Estimates, from a fitted model

# ML-estimated fundamental gap [eV]
Sb<sub>2</sub>S<sub>2.92</sub>Te<sub>0.08</sub> | 1.59
BaLaTlSeS2 | 2.43
CdDySe2Cl | 2.31
Zn<sub>0.97</sub>Hg<sub>0.03</sub>Te | 2.04
Sr<sub>0.13</sub>Mn<sub>0.87</sub>Ga<sub>2</sub>Se<sub>4</sub> | 2.50
Sn0.96Si0.04Te | 0.26
ZnC0.95S0.05O3 | 5.52
tetragonal Mg<sub>2</sub>CdTeS<sub>6</sub> [I4/m] | 2.28
thulium tantalate | 5.08
Ga<sub>1.95</sub>Sn<sub>0.05</sub>O<sub>3</sub> | 4.95
CaAlGeH | 0.75
YbSmZr3Se3S6 | 1.15
Na0.4Li0.6Cl | 8.60
hexagonal Ca<sub>3</sub>Cr<sub>0.4</sub>Al<sub>0.6</sub>N<sub>3</sub> [P6<sub>3</sub>/m] | 1.81
Ba<sub>1.2</sub>Sr<sub>1.8</sub>V<sub>2</sub>O<sub>8</sub> | 3.72
SrIn2Se4 | 2.38